These calculated values have been blurred a little, so none is exact

approximate HSE06 hybrid DFT gives the (H_i–Sn_Hf) defect complex in monoclinic HfO2 [P21/c] a binding energy (positive if they attract) (Fermi level at mid-gap) of 0.02 eV.
approximate HSE06 hybrid DFT gives Ga on Zn's site next to Sn on Zn's site in wurtzite ZnO [P63mc] a binding energy (positive if they attract) (between neutral defects) of 0.23 eV.
approximate HSE06 hybrid DFT gives the (F_i–Cl_O) defect complex in monoclinic ZrO2 (remark: the host may rearrange around Cl_O(+3); F_i(+1) can rearrange into a lower defect; F_i can rearrange into a lower defect) a binding energy (positive if they attract) (Fermi level at the host's own trapped hole's level) of 1.17 eV.
approximate HSE06 hybrid DFT gives the (Ti_Hf–Sr_Hf) defect complex in ordered Hf0.5Zr0.5O2 [Pc] (an ordered alloy) a binding energy (positive if they attract) (Sr_Hf(-2) + Ti_Hf(-1) → Sr_Hf–Ti_Hf(-3)) of 0.28 eV.
approximate HSE06 hybrid DFT predicts that the (Mg_Al–Ga_Al) defect complex in sapphire (Al2O3) has a binding energy (positive if they attract) (Fermi level at mid-gap) of -0.18 eV.
approximate HSE06 hybrid DFT gives F on O's site next to a vacancy of Sc in cubic Sc2O3 [Ia-3] (remark: the host may rearrange around F_O–v_Sc(+2); the host may rearrange around v_Sc(+2); a lower state of v_Sc(+2) may be missing) a binding energy (positive if they attract) (Fermi level at the host's own trapped hole's level) of 0.4 eV.
approximate HSE06 hybrid DFT gives the (V_Zn–N_O) defect complex in InGaZnO4 [P2/m] (an ordered alloy) (remark: N_O–v_Zn can rearrange into a lower defect) a binding energy (positive if they attract) (Fermi level at the conduction band's bottom) of -0.7 eV.
approximate HSE06 hybrid DFT predicts that the (S_N–Hf_Al) defect complex in wurtzite AlN [P63mc] has a binding energy (positive if they attract) (between neutral defects) of 1.54 eV.
approximate HSE06 hybrid DFT predicts that the (O_i–O_i) defect complex in bixbyite In2O3 has a binding energy (positive if they attract) (O_i(0) + O_i(+1) → O_i–O_i(+1)) of 0.81 eV.
approximate HSE06 hybrid DFT gives the (Se_As–In_Ga) defect complex in ZB GaAs a binding energy (positive if they attract) (In_Ga(0) + Se_As(+1) → In_Ga–Se_As(+1)) of 0.09 eV.
approximate HSE06 hybrid DFT gives Fe on Ga's site next to Ge on Ga's site in wurtzite GaN [P63mc] a binding energy (positive if they attract) (Fermi level at the conduction band's bottom) of 0.34 eV.
approximate HSE06 hybrid DFT predicts that the (N_i–C_i) defect complex in c-Si has a binding energy (positive if they attract) (Fermi level at mid-gap) of 3.44 eV.
approximate HSE06 hybrid DFT gives the (Li_Zn–Al_Zn) defect complex in cubic ZnSe a binding energy (positive if they attract) (between neutral defects) of 3.28 eV.
approximate HSE06 hybrid DFT gives Sn on C's site next to Sn on C's site in C [Fd-3m] (remark: Sn_C–Sn_C(0) may not be converged) a binding energy (positive if they attract) (Fermi level at mid-gap) of -4.27 eV.
approximate HSE06 hybrid DFT predicts that the (P_Si–B_C) defect complex in 3C-SiC [F-43m] has a binding energy (positive if they attract) (B_C(-1) + P_Si(+1) → B_C–P_Si(0)) of 1.16 eV.
approximate HSE06 hybrid DFT gives the (C_N–B_Si) defect complex in beta-Si3N4 [P63/m] a binding energy (positive if they attract) (B_Si(0) + C_N(+1) → B_Si–C_N(+1)) of 0.71 eV.
approximate HSE06 hybrid DFT gives the (C_O–C_O) defect complex in β-Ga2O3 [C2/m] (remark: C_O–C_O(+6) may not be converged; the host may rearrange around C_O–C_O(+6); the host may rearrange around C_O(+2)) a binding energy (positive if they attract) (C_O(+2) + C_O(+4) → C_O–C_O(+6)) of -1.25 eV.
approximate HSE06 hybrid DFT gives the (H_i–V_As) defect complex in zinc blende AlAs a binding energy (positive if they attract) (v_As(-1) + H_i(-1) → v_As–H_i(-2)) of 0.64 eV.
approximate HSE06 hybrid DFT predicts that the (Si_Sb–Be_Ga) defect complex in GaSb-I has a binding energy (positive if they attract) (Fermi level at the valence band's top) of -0.32 eV.
approximate HSE06 hybrid DFT gives the (V_In–P_In) defect complex in cubic InP [F-43m] (remark: P_In–v_In(+1) can rearrange into a lower defect; P_In–v_In can rearrange into a lower defect; v_In can rearrange into a lower defect) a binding energy (positive if they attract) (P_In(+2) + v_In(-1) → P_In–v_In(+1)) of 0.67 eV.
approximate HSE06 hybrid DFT gives P on Si's site next to a vacancy of Si in HfSiO4 [I41/amd] (remark: P_Si–v_Si(-5) has rearranged away from the named sites; P_Si–v_Si(-5) may not be converged; P_Si–v_Si can rearrange into a lower defect; v_Si(-4) may not be converged; v_Si can rearrange into a lower defect) a binding energy (positive if they attract) (P_Si(-1) + v_Si(-4) → P_Si–v_Si(-5)) of -0.68 eV.
approximate HSE06 hybrid DFT gives the (V_O–Ge_Si) defect complex in low quartz (SiO2) (remark: Ge_Si–v_O(+2) may not be converged) a binding energy (positive if they attract) (Fermi level at the valence band's top) of -0.04 eV.
approximate HSE06 hybrid DFT gives C on S's site next to Cl on S's site in 2H-MoS2 [P63/mmc] a binding energy (positive if they attract) (C_S(-1) + Cl_S(+1) → C_S–Cl_S(0)) of 0.19 eV.
approximate HSE06 hybrid DFT predicts that the (V_La–Ca_La) defect complex in rhombohedral LaAlO3 (remark: Ca_La–v_La(-4) may not be converged) has a binding energy (positive if they attract) (Fermi level at the conduction band's bottom) of -0.63 eV.